Dy3SbO3 (space group #12); ML-r2SCAN meta-GGA; static dielectric constant κ: 25
Na4Cr2As2W2O19 (space group C2/c); ML-r2SCAN meta-GGA; ε∞: 3.7
cobalt boride (Co2B) (space group #140), (211) face; ML-RPBE; ΔE_O (RPBE): -0.3 eV
a-Se47Ge32Sb21; an ML model of a learned potential; mass density (ρ): 4.9 g/cm^3
hafnium cobalt carbide (Hf4CoC2) (space group #63); ML-r2SCAN meta-GGA; Drude plasma frequency: 2.6 eV
Ba3KI5 (space group P-6m2), (10-10) surface; ML-r²SCAN+rVV10; surface energy per unit area: 0.3 J/m2
BaMg5As4 (space group P-3m1), Y on Ba's site; ML-HSE06 hybrid DFT (remark: further charges may be stable); E(0/-1) - E_VBM: 1.6 eV
Ta3IrGa3 intermetallic (space group #63); ML-r2SCAN meta-GGA; formation energy: -0.4 eV/atom